La0.5Y0.5ScO3/AgSbO3 on SrTiO3(001) was studied in an ML model of a dielectric-dependent hybrid + SOC (remark: this method failed a lab check), where its band offset CBM(second layer) − CBM(first layer) equals -4.04 eV.